| Compound | Theory | Density (d) [g/cm3] |
|---|---|---|
| amorphous GeSbTeSe (atomic ratio Ge:Sb:Te:Se = 17:5:68:10) | an ML model of a learned potential | 5.3 |
| amorphous Si–Ta–Y–O–N (29.7 at.% Si, 4.5 at.% Ta, 3 at.% Y, 38.3 at.% O and 24.5 at.% N) | an ML model of a learned potential | 3.6 |
| amorphous Si–Sc–Ta–O–N (28.8 at.% Si, 3.6 at.% Sc, 3.6 at.% Ta, 48 at.% O and 16 at.% N) | an ML model of a learned potential | 3.2 |
| amorphous Al–Sc–Si–O (14.7 at.% Al, 12.1 at.% Sc, 11 at.% Si and 62.2 at.% O) | an ML model of a learned potential | 3.0 |
| amorphous GaTeSe (atomic ratio Ga:Te:Se = 32:57:11) | an ML model of a learned potential | 5.1 |
| amorphous Mg–Al–Si–Ta–O (25.1 at.% Mg, 11.7 at.% Al, 3.9 at.% Si, 2.6 at.% Ta and 56.8 at.% O) | an ML model of a learned potential | 3.4 |
| amorphous Si–Ta–Ti–O (24.5 at.% Si, 6.5 at.% Ta, 1.3 at.% Ti and 67.7 at.% O) | an ML model of a learned potential | 3.2 |
| amorphous GeAsSe (atomic ratio Ge:As:Se = 6:48:46) | an ML model of a learned potential | 4.3 |
| amorphous GeAsSbSeS (atomic ratio Ge:As:Sb:Se:S = 7:32:9:32:20) | an ML model of a learned potential | 4.0 |
| amorphous Si–Ta–O (22.9 at.% Si, 8.9 at.% Ta and 68.2 at.% O) | an ML model of a learned potential | 3.5 |
| amorphous Si35Sb7Se29Te29 | an ML model of a learned potential | 3.8 |
| amorphous Si25As20Se38S17 | an ML model of a learned potential | 3.0 |
| amorphous GeAsTe (atomic ratio Ge:As:Te = 7:32:61) | an ML model of a learned potential | 5.4 |
| amorphous Y–Si–Mg–O (20.8 at.% Y, 11 at.% Si, 7.5 at.% Mg and 60.7 at.% O) | an ML model of a learned potential | 4.2 |
| amorphous Se82Al18 oxynitride with 9% N | an ML model of a learned potential | 3.6 |
| amorphous Sb47La45Ti8 oxide | an ML model of a learned potential | 5.3 |